{"formula": "AlFeAuW", "sg": "#216", "xc": "ML-DFT (r2SCAN)", "resistivity times mean free path [×10⁻¹⁶ Ω m²]": 20.8}